Surrogate-model predictions

Task: estimate the ML-r2SCAN+rVV10 result for the TaO$_{2}$(101)/Nb$_{5}$Ge$_{3}$(110) interface.
Answer: work of separation 2.91 J/m²

Q: What does ML-r2SCAN+rVV10 give for Pnma TiSi(210) on P63/mmc TiSe(10-10)?
A: The work of separation is 1.37 J/m².

Task: estimate the ML-r2SCAN+rVV10 result for the SrRuO$_{3}$(010)/AlGaAs$_{2}$(100) [zincblende (110)] interface (remark: this method failed a lab check: work of separation).
Answer: work of separation 1.6 J/m²

Task: estimate the ML-r2SCAN+rVV10 result for the Ge(110)/NaInS$_{2}$(10$\bar{1}$4) interface.
Answer: work of separation 0.61 J/m²

Q: What does ML-r2SCAN+rVV10 give for the hexagonal Co(0001)/ScNiSb(110) interface (remark: this method failed a lab check: work of separation)?
A: The work of separation is 2.91 J/m².

Task: estimate the ML-r2SCAN+rVV10 result for the Ni$_{3}$Se$_{2}$(10$\bar{1}$1)/ZrSe$_{3}$(001) interface (remark: this method failed a lab check: work of separation).
Answer: work of separation 0.38 J/m²

Q: What does ML-r2SCAN+rVV10 give for the Na(110)–Sr-terminated SrHfO$_{3}$(010) interface (remark: this method failed a lab check: a work of adhesion's change between two substrates)?
A: The work of separation is 0.53 J/m².

Task: estimate the ML-r2SCAN+rVV10 result for the Y(0001)–baddeleyite-type HfO$_{2}$($\bar{1}$11) interface (remark: this method failed a lab check: a work of adhesion's change between two substrates).
Answer: work of separation 1.95 J/m²

Q: What does ML-r2SCAN+rVV10 give for the SrPd$_{5}$(10$\bar{1}$0)/cubic C(100) interface (remark: this method failed a lab check: work of separation)?
A: The work of separation is 3.5 J/m².

Q: What does ML-r2SCAN+rVV10 give for I-4 ZnGa2Te4(100) on P21/c TlAsS2(001)?
A: The work of separation is 0.28 J/m².

Q: What does ML-r2SCAN+rVV10 give for the Ti$_{3}$SiC$_{2}$(0001)/Ru$_{5}$Si$_{3}$(010) interface?
A: The work of separation is 5.16 J/m².

Q: What does ML-r2SCAN+rVV10 give for the Sr$_{3}$V$_{2}$O$_{8}$(01$\bar{1}$2)/CaP(10$\bar{1}$0) interface?
A: The work of separation is 1.37 J/m².

Q: What does ML-r2SCAN+rVV10 give for R-3c Ni3C(01-12) on I4/mmm HfH2(101)?
A: The work of separation is 3.33 J/m².

Task: estimate the ML-r2SCAN+rVV10 result for the Ti$_{2}$GaC(10$\bar{1}$0)/CaO$_{2}$H$_{2}$(0001) interface (remark: this method failed a lab check: work of separation).
Answer: work of separation 0.83 J/m²

Task: estimate the ML-r2SCAN+rVV10 result for the Ag(001)–Re-terminated ReB$_{2}$(0001) interface (remark: this method has passed no lab check, and failed one on pairs that react).
Answer: work of separation 3.03 J/m²

Task: estimate the ML-r2SCAN+rVV10 result for the V(100)/CaTi$_{2}$O$_{4}$(001) interface.
Answer: work of separation 2.84 J/m²

Q: What does ML-r2SCAN+rVV10 give for the HfSiS(001)/TbMg(110) interface?
A: The work of separation is 1.46 J/m².

Task: estimate the ML-r2SCAN+rVV10 result for the Nb$_{5}$N$_{6}$(10$\bar{1}$0)/ZnP$_{2}$(001) interface (remark: this method failed a lab check: work of separation).
Answer: work of separation 1.92 J/m²

Task: estimate the ML-r2SCAN+rVV10 result for the Fe$_{3}$C(010)/W$_{5}$Si$_{3}$(110) interface.
Answer: work of separation 4.87 J/m²

Q: What does ML-r2SCAN+rVV10 give for the LiF(100)/Sr$_{2}$ZnN$_{2}$(001) interface?
A: The work of separation is 0.56 J/m².

Q: What does ML-r2SCAN+rVV10 give for the V$_{6}$C$_{5}$(0001)/FeNi(001) interface?
A: The work of separation is 5.42 J/m².

Q: What does ML-r2SCAN+rVV10 give for the FePd(101)/tetragonal YSi$_{2}$(101) interface?
A: The work of separation is 2.91 J/m².

Q: What does ML-r2SCAN+rVV10 give for the SrNb$_{4}$O$_{6}$(001)/In(110) interface?
A: The work of separation is 0.88 J/m².

Task: estimate the ML-r2SCAN+rVV10 result for P6/mmm HfB2(10-11) on Cmcm NbB(010).
Answer: work of separation 4.38 J/m²